Estimates, from a fitted model

Each compound, then its ML-estimated Debye temperature [K]
Ba3Sr4Mn2As6 | 218
Lu2MoO9Y2 | 424
Si2Mo5As | 451
ScWSb4 | 272
BaNi2Sb2 (barium nickel antimonide) | 207
Fe-Lu-Ni compound Fe3Lu2Ni5 | 304
LuLiGe (lutetium lithium germanide) | 327
Ta17Fe17Co17Cu8Si8Ni33 | 380